A fitted model's guesses for materials that may not exist (not calculations)

With ML-DFT-r2SCAN, we obtain for Na2GeS3 in P21/c a vibrational Helmholtz free energy at 200 K of 13.0 meV atom⁻¹.
With ML-r²SCAN+rVV10, we obtain for Fr2NaP in Pm a vibrational Helmholtz free energy at 200 K of -30.4 meV atom⁻¹.
Calculations on the potassium rubidium thorium arsenide KRb2Th3As5 in P6_3/mmc, #194 with ML-r²SCAN+rVV10 yield a vibrational Helmholtz free energy at 200 K of -13.6 meV atom⁻¹.
With ML-DFT-r2SCAN, we obtain for NaBi4F13 in I-4 a vibrational Helmholtz free energy at 200 K of 19.7 meV atom⁻¹.
With ML-DFT-r2SCAN, we obtain for SrYSiO4F in P-1, #2 a vibrational Helmholtz free energy at 200 K of 59.4 meV atom⁻¹.
Calculations on ZrSn4 in Ccce with ML-DFT-r2SCAN yield a vibrational Helmholtz free energy at 200 K of -14.8 meV atom⁻¹.
Calculations on the strontium tin selenide Sr4Sn3Se9 in P2_1/m, #11 with ML-r²SCAN+rVV10 yield a vibrational Helmholtz free energy at 200 K of -12.7 meV atom⁻¹.
With ML-r²SCAN+rVV10, we obtain for Cs3Li2MgPSeS in P4/nmm, #129 a vibrational Helmholtz free energy at 200 K of 1.0 meV atom⁻¹.
Calculations on KNO2 in P2_1/c, #14 with ML-DFT-r2SCAN yield a vibrational Helmholtz free energy at 200 K of 45.2 meV atom⁻¹.
Calculations on Li10Ga5N3Cl6 in P4_2/n, #86 with ML-DFT-r2SCAN yield a vibrational Helmholtz free energy at 200 K of 33.1 meV atom⁻¹.
Calculations on Ag2TeH4C5O5 in Ima2, #46 with ML-DFT-r2SCAN yield a vibrational Helmholtz free energy at 200 K of 133.0 meV atom⁻¹.
Calculations on Fr2La3H5Cl10 in C2/m, #12 with ML-r²SCAN+rVV10 yield a vibrational Helmholtz free energy at 200 K of 42.0 meV atom⁻¹.
Calculations on the calcium gadolinium aluminum oxide CaGdAl3O7 in Cmm2, #35 with ML-DFT-r2SCAN yield a vibrational Helmholtz free energy at 200 K of 69.4 meV atom⁻¹.
Calculations on the copper molybdenum oxide Cu2MoO4 in I-4, #82 with ML-r²SCAN+U yield a vibrational Helmholtz free energy at 200 K of 38.3 meV atom⁻¹.
Calculations on TlSbSe2 in R-3m, #166 with ML-r²SCAN+rVV10 yield a vibrational Helmholtz free energy at 200 K of -30.5 meV atom⁻¹.
With ML-DFT-r2SCAN, we obtain for Hf5Sc6C4N2 in R-3m, #166 a vibrational Helmholtz free energy at 200 K of 42.8 meV atom⁻¹.
With ML-r²SCAN+U, we obtain for TlGePO4 in Cmcm a vibrational Helmholtz free energy at 200 K of 53.8 meV atom⁻¹.
Calculations on the zirconium iron silicide Zr4Fe4Si7 in I4/mmm, #139 with ML-DFT-r2SCAN yield a vibrational Helmholtz free energy at 200 K of 36.0 meV atom⁻¹.
Calculations on the manganese germanide Mn5Ge in I4/m, #87 with ML-DFT-r2SCAN yield a vibrational Helmholtz free energy at 200 K of 13.1 meV atom⁻¹.
Calculations on La3MgAlSe7 in P63 with ML-r²SCAN+rVV10 yield a vibrational Helmholtz free energy at 200 K of -0.3 meV atom⁻¹.
Calculations on the cesium yttrium bromide Cs3Y2Br9 in R-3c, #167 with ML-r²SCAN+rVV10 yield a vibrational Helmholtz free energy at 200 K of -31.0 meV atom⁻¹.
With ML-r²SCAN+U, we obtain for NiIr2Si4O12 in C2, #5 a vibrational Helmholtz free energy at 200 K of 84.4 meV atom⁻¹.
With ML-r²SCAN+rVV10, we obtain for the cesium manganese sulfide Cs2MnS2 in Ibam, #72 a vibrational Helmholtz free energy at 200 K of -11.8 meV atom⁻¹.
With ML-r²SCAN+rVV10, we obtain for W3GeSe8 in R-3, #148 a vibrational Helmholtz free energy at 200 K of 11.9 meV atom⁻¹.